# Output of a DFT surrogate for known or invented materials (not simulated directly)

According to ML-DFT-r2SCAN, Sr2Ca4Ag3Ge6O18 (C2/m, no. 12) (remark: without LO-TO splitting) has a maximum zone-center phonon frequency (no LO-TO splitting) of 809 1/cm. According to ML-r2SCAN+U, SrMn3(As2O7)2 (R3m, no. 160) (remark: without LO-TO splitting) has a maximum zone-center phonon frequency (no LO-TO splitting) of 911 1/cm. At the ML-DFT-r2SCAN level, ZnIn2Sn2 (C2/m, no. 12) (remark: without LO-TO splitting) shows a maximum zone-center phonon frequency (no LO-TO splitting) of 173 1/cm. According to ML-r2SCANh, BaZnSb2O5 (P21/c, no. 14) (remark: without LO-TO splitting) has a maximum zone-center phonon frequency (no LO-TO splitting) of 754 1/cm. According to ML-r2SCAN+rVV10, LaErTe3 (I4/m, no. 87) (remark: without LO-TO splitting) has a maximum zone-center phonon frequency (no LO-TO splitting) of 156 1/cm. According to ML-DFT-r2SCAN, Ba2O(CN2) (R-3m, no. 166) (remark: without LO-TO splitting) has a maximum zone-center phonon frequency (no LO-TO splitting) of 2090 1/cm. At the ML-DFT-r2SCAN level, Cs7Cu42Bi2Rh3 (Pm, no. 6) (remark: without LO-TO splitting) shows a maximum zone-center phonon frequency (no LO-TO splitting) of 301 1/cm. According to ML-r2SCANh, Ba3Li2CuBi2O8 (I-4m2, no. 119) (remark: without LO-TO splitting) has a maximum zone-center phonon frequency (no LO-TO splitting) of 649 1/cm. At the ML-DFT-r2SCAN level, NbVSn4 (I4/mcm, no. 140) (remark: without LO-TO splitting) shows a maximum zone-center phonon frequency (no LO-TO splitting) of 264 1/cm. At the ML-DFT-r2SCAN level, BiMg2S4 (P4/nnc, no. 126) (remark: without LO-TO splitting) shows a maximum zone-center phonon frequency (no LO-TO splitting) of 369 1/cm. According to ML-r2SCAN+U+rVV10, Co5PPd3O4F19 (Cc) (remark: without LO-TO splitting) has a maximum zone-center phonon frequency (no LO-TO splitting) of 1037 1/cm. According to ML-r2SCAN+rVV10, TlInCl4 (Pnna, no. 52) (remark: without LO-TO splitting) has a maximum zone-center phonon frequency (no LO-TO splitting) of 327 1/cm. According to ML-DFT-r2SCAN, ordered Ba0.8Sr0.2Te (P2/c, no. 13) (remark: without LO-TO splitting) has a maximum zone-center phonon frequency (no LO-TO splitting) of 133 1/cm. According to ML-DFT-r2SCAN, Ag3CS3 (C2/c, no. 15) (remark: without LO-TO splitting) has a maximum zone-center phonon frequency (no LO-TO splitting) of 1016 1/cm. At the ML-DFT-r2SCAN level, K3Lu2W4C3O19 (P-1, no. 2) (remark: without LO-TO splitting) shows a maximum zone-center phonon frequency (no LO-TO splitting) of 1570 1/cm. At the ML-DFT-HSE06 level, KLiTlBO3 (P-1, no. 2) (remark: without LO-TO splitting) shows a maximum zone-center phonon frequency (no LO-TO splitting) of 1305 1/cm.